# Output of a DFT surrogate for materials that may not exist

| crystal | symmetry | case | theory | result |
|---|---|---|---|---|
| B2Ge2O7 | C2/c | (11-1) facet | an ML model of the study of adsorption in HSE06 (starting from r2SCAN's structures) | adsorption energy of OH by HSE06 2.00 eV |
| Al3TiAs4 | Pm-3m | (100) facet | ML-RPBE | adsorption energy of C by RPBE 3.51 eV |